Estimates for ideal, clean interfaces

{"formula": "MnPS3(001) (C2/m) with a CoAl(111) (Pm-3m) overlayer", "xc": "ML-r2SCAN+rVV10", "remark": "this method failed a lab check: work of separation", "separation work [J/m²]": 1.94}